Surrogate-model predictions

hexagonal Ti$_{3}$SiC$_{2}$ (0001) covered by hexagonal MoP (10$\bar{1}$0)
functional: surrogate r²SCAN+rVV10
ideal work of separation: 4.76 J m-2

cubic ZrRu (100) covered by cubic CoAl (110)
functional: surrogate r²SCAN+rVV10
ideal work of separation: 4.07 J m-2

hexagonal Re(10-10)/rhombohedral RbLaS2(0001) interface
functional: surrogate r²SCAN+rVV10
remark: this method failed a lab check: work of separation
ideal work of separation: 0.35 J m-2

P63/mmc CaIn2P2(0001) on R-3m NaInSe2(10-11)
functional: surrogate r²SCAN+rVV10
ideal work of separation: 1.15 J m-2

orthorhombic TaNi$_{3}$ (010) covered by hexagonal MoP (10$\bar{1}$0)
functional: surrogate r²SCAN+rVV10
ideal work of separation: 4.27 J m-2

tetragonal Mo$_{2}$N (101) covered by cubic VH$_{2}$ (110)
functional: surrogate r²SCAN+rVV10
ideal work of separation: 4.01 J m-2

Im-3m W(100) on P63/mmc Ti3SiC2(10-12)
functional: surrogate r²SCAN+rVV10
ideal work of separation: 5.04 J m-2

tetragonal KAgO (101) covered by cubic PrB$_{6}$ (111)
functional: surrogate r²SCAN+rVV10
remark: this method failed a lab check: work of separation
ideal work of separation: 0.62 J m-2

tetragonal SeO$_{2}$ (100) covered by tetragonal Pd$_{4}$S (100)
functional: surrogate r²SCAN+rVV10
remark: this method failed a lab check: work of separation
ideal work of separation: 0.92 J m-2

hexagonal GaS (0001) covered by cubic LaZn (110)
functional: surrogate r²SCAN+rVV10
remark: this method failed a lab check: work of separation
ideal work of separation: 0.8 J m-2

P-6m2 WN(10-10) on Pm-3m TiRu(100)
functional: surrogate r²SCAN+rVV10
ideal work of separation: 4.32 J m-2

P63/mmc Zr(0001) on C2/m TaAs2(20-1)
functional: surrogate r²SCAN+rVV10
ideal work of separation: 3.93 J m-2

cubic YRh$_{2}$ (100) covered by tetragonal Pt$_{2}$Si (100)
functional: surrogate r²SCAN+rVV10
ideal work of separation: 3.37 J m-2

cubic Rh (111) covered by tetragonal Mo$_{2}$B (101)
functional: surrogate r²SCAN+rVV10
ideal work of separation: 5.17 J m-2

orthorhombic WP$_{2}$ (010) covered by monoclinic TaSe$_{3}$ (10$\bar{1}$)
functional: surrogate r²SCAN+rVV10
ideal work of separation: 0.26 J m-2

tetragonal Zr$_{2}$Ni (110) covered by tetragonal CuAu (001)
functional: surrogate r²SCAN+rVV10
ideal work of separation: 3.86 J m-2

cubic Li$_{3}$Sb (100) covered by cubic LaTe (100)
functional: surrogate r²SCAN+rVV10
remark: this method failed a lab check: work of separation
ideal work of separation: 0.98 J m-2

V$_{2}$C (111)–Cr (110) interface
functional: surrogate r²SCAN+rVV10
remark: this method has passed no lab check, and failed one on pairs that react
ideal work of separation: 3.62 J m-2

tetragonal LaOBr (001) covered by hexagonal Ru (0001)
functional: surrogate r²SCAN+rVV10
remark: this method failed a lab check: work of separation
ideal work of separation: 0.48 J m-2

tetragonal Si$_{3}$Ge (112) [diamond structure (110)] covered by cubic TiIr$_{3}$ (110)
functional: surrogate r²SCAN+rVV10
remark: this method failed a lab check: work of separation
ideal work of separation: 4.79 J m-2

Pm-3m Ti3AlC(111) on P-3m1 ZrTe2(0001)
functional: surrogate r²SCAN+rVV10
ideal work of separation: 1.56 J m-2

cubic Nb$_{3}$Sn (110) covered by tetragonal NbPd$_{3}$ (112)
functional: surrogate r²SCAN+rVV10
ideal work of separation: 4.3 J m-2

rhombohedral GeTe (11$\bar{2}$0) covered by cubic CdSe (110)
functional: surrogate r²SCAN+rVV10
ideal work of separation: 0.7 J m-2

tetragonal NbPd$_{3}$ (001) covered by tetragonal YSi$_{2}$ (101)
functional: surrogate r²SCAN+rVV10
ideal work of separation: 3.75 J m-2

tetragonal AgGaSe$_{2}$ (101) covered by tetragonal HfSiS (001)
functional: surrogate r²SCAN+rVV10
remark: this method failed a lab check: work of separation
ideal work of separation: 0.33 J m-2

Pm-3m YbPd(111) on Pmmn RuB2(001)
functional: surrogate r²SCAN+rVV10
ideal work of separation: 3.1 J m-2

cubic NiAl (110) covered by hexagonal TaGe$_{2}$ (10$\bar{1}$0)
functional: surrogate r²SCAN+rVV10
ideal work of separation: 2.96 J m-2

I-42d CuBSe2(101) on Pnma GdScO3(100)
functional: surrogate r²SCAN+rVV10
ideal work of separation: 1.24 J m-2

C2/m In2Ge2O7(010) on P63/mmc CaIn2P2(0001)
functional: surrogate r²SCAN+rVV10
ideal work of separation: 1.71 J m-2

tetragonal RbN$_{3}$ (100) covered by rhombohedral SrSn$_{2}$As$_{2}$ (0001)
functional: surrogate r²SCAN+rVV10
remark: this method failed a lab check: work of separation
ideal work of separation: 0.26 J m-2

Pd$_{2}$Si (11$\bar{2}$1)–TiAl (101) interface
functional: surrogate r²SCAN+rVV10
remark: this method has passed no lab check, and failed one on pairs that react
ideal work of separation: 3.47 J m-2

tetragonal HfSiO$_{4}$ (101) covered by hexagonal CuS (0001)
functional: surrogate r²SCAN+rVV10
remark: this method failed a lab check: work of separation
ideal work of separation: 0.93 J m-2